Neural-network predictions (not first-principles results).

[ML-r2SCAN] CaY₂PdO₆ [#14] (remark: without LO-TO splitting): top zone-centre optical mode = 633 cm⁻¹
[ML-r2SCAN] Sr₃Pt₂O₇ [#2] (remark: without LO-TO splitting): top zone-centre optical mode = 661 cm⁻¹
[ML-HSEsol] NiZn₂Se₃ [#9] (remark: without LO-TO splitting): top zone-centre optical mode = 255 cm⁻¹
[ML-r2SCAN] LaCuZnAs2 [P3m1] (remark: without LO-TO splitting): top zone-centre optical mode = 205 cm⁻¹
[ML-r²SCAN+rVV10] RbPdTe [#12] (remark: without LO-TO splitting): top zone-centre optical mode = 202 cm⁻¹
[ML-r2SCAN] MgTiNi₂Sb₂ [#122] (remark: without LO-TO splitting): top zone-centre optical mode = 281 cm⁻¹
[ML-r2SCAN] Ta₈GaFe₃Ge₄ [#6] (remark: without LO-TO splitting): top zone-centre optical mode = 311 cm⁻¹
[ML-r²SCAN+U] LiTiP₂O₇ [#4] (remark: without LO-TO splitting): top zone-centre optical mode = 1230 cm⁻¹
[ML-r²SCAN+rVV10] HfSeO [#11] (remark: without LO-TO splitting): top zone-centre optical mode = 627 cm⁻¹
[ML-r2SCAN] AgMgVO4 [P63/m] (remark: without LO-TO splitting): top zone-centre optical mode = 918 cm⁻¹
[ML-r2SCAN] Tb₂S₃ [#12] (remark: without LO-TO splitting): top zone-centre optical mode = 319 cm⁻¹
[ML-r2SCAN] LaDy₃S₆ [#9] (remark: without LO-TO splitting): top zone-centre optical mode = 328 cm⁻¹
[ML-r²SCAN+rVV10] Ta₂Se [#130] (remark: without LO-TO splitting): top zone-centre optical mode = 231 cm⁻¹
[ML-r²SCAN+U] K₆Ba₂Ce₂Si₉Mo₃O₃₃ [#2] (remark: without LO-TO splitting): top zone-centre optical mode = 1114 cm⁻¹
[ML-PBEsol+U] Sr₂Cu₃O₄Br₂ [#139] (remark: without LO-TO splitting): top zone-centre optical mode = 580 cm⁻¹
[ML-PBE0] Mg₂Hf₃O₈ [#12] (remark: without LO-TO splitting): top zone-centre optical mode = 697 cm⁻¹